amorphous Zr0.8Li0.1Al0.1O1.8 / ML-r2SCAN+rVV10 (remark: a learned potential made the glass) / energy of formation from the elements: -3.56 eV atom⁻¹
amorphous Y54Ga46 oxynitride with 50% N / ML-r2SCAN+rVV10 (remark: a learned potential made the glass) / energy of formation from the elements: -2.09 eV atom⁻¹
amorphous Ga0.34Zn0.34In0.32Ox / ML-r2SCAN+rVV10 (remark: a learned potential made the glass) / energy of formation from the elements: -1.79 eV atom⁻¹
amorphous Ge0.47Se0.27Te0.16Si0.1 / ML-r2SCAN+rVV10 (remark: a learned potential made the glass) / energy of formation from the elements: -0.03 eV atom⁻¹
amorphous Ti0.77La0.13Nb0.1O1.98 / ML-r2SCAN+rVV10 (remark: a learned potential made the glass) / energy of formation from the elements: -3.35 eV atom⁻¹
amorphous hafnium magnesium strontium oxynitride (Mg/(Hf+Mg+Sr) = 0.06, Sr/(Hf+Mg+Sr) = 0.04, N/(N+O) = 0.5) / ML-r2SCAN+rVV10 (remark: a learned potential made the glass) / energy of formation from the elements: -2.66 eV atom⁻¹
amorphous In71Sn16Ag13 oxide / ML-r2SCAN+rVV10 (remark: a learned potential made the glass) / energy of formation from the elements: -1.68 eV atom⁻¹
amorphous germanium-silicon-nitrogen-hydrogen (7 at.% Ge, 29 at.% Si, 30 at.% N and 34 at.% H, ρ = 2.180 g/cm³) / ML-r2SCAN+rVV10 (remark: a learned potential made the glass) / energy of formation from the elements: -0.52 eV atom⁻¹
amorphous Si0.91Nb0.07P0.02 / ML-DFT (r2SCAN) (remark: a learned potential made the glass) / energy of formation from the elements: 0.23 eV atom⁻¹
amorphous Te0.79Se0.11Ge0.1 / ML-r2SCAN+rVV10 (remark: a learned potential made the glass) / energy of formation from the elements: 0.08 eV atom⁻¹
amorphous C0.53Zr0.24H0.23 (ρ = 2.234 g/cm³) / ML-r2SCAN+rVV10 (remark: a learned potential made the glass) / energy of formation from the elements: -0.15 eV atom⁻¹
amorphous Te0.46Bi0.3In0.13Se0.11 / ML-r2SCAN+rVV10 (remark: a learned potential made the glass) / energy of formation from the elements: -0.20 eV atom⁻¹
amorphous Ti0.81Nb0.16Si0.03O2.08 / ML-r2SCAN+rVV10 (remark: a learned potential made the glass) / energy of formation from the elements: -3.21 eV atom⁻¹
amorphous Hf22.3Sr11.3La4.2O62.2 / ML-r2SCAN+rVV10 (remark: a learned potential made the glass) / energy of formation from the elements: -3.63 eV atom⁻¹
amorphous Hf54Nb40La6 oxide / ML-r2SCAN+rVV10 (remark: a learned potential made the glass) / energy of formation from the elements: -3.37 eV atom⁻¹
amorphous Sn20.8Ga7.6Hf6.2O65.4 / ML-r2SCAN+rVV10 (remark: a learned potential made the glass) / energy of formation from the elements: -2.15 eV atom⁻¹
amorphous Nb84Bi16 oxide / ML-r2SCAN+rVV10 (remark: a learned potential made the glass) / energy of formation from the elements: -2.67 eV atom⁻¹
amorphous Nb0.78La0.14Sc0.08O2.28 / ML-r2SCAN+rVV10 (remark: a learned potential made the glass) / energy of formation from the elements: -3.06 eV atom⁻¹
amorphous silicon hafnium oxynitride (Hf/(Si+Hf) = 0.38, N/(N+O) = 0.2) / ML-r2SCAN+rVV10 (remark: a learned potential made the glass) / energy of formation from the elements: -2.78 eV atom⁻¹
amorphous Al65Hf35 oxynitride with 32% N / ML-r2SCAN+rVV10 (remark: a learned potential made the glass) / energy of formation from the elements: -2.73 eV atom⁻¹
amorphous Nb0.78Mg0.22 / ML-DFT (r2SCAN) (remark: a learned potential made the glass) / energy of formation from the elements: 0.25 eV atom⁻¹
amorphous Zr0.48Al0.32La0.2O1.74 / ML-r2SCAN+rVV10 (remark: a learned potential made the glass) / energy of formation from the elements: -3.58 eV atom⁻¹
amorphous Co69B18Fe13 / ML-DFT (r2SCAN) (remark: a learned potential made the glass) / energy of formation from the elements: 0.03 eV atom⁻¹
amorphous Se0.48As0.32Sb0.2 / ML-r2SCAN+rVV10 (remark: a learned potential made the glass) / energy of formation from the elements: -0.07 eV atom⁻¹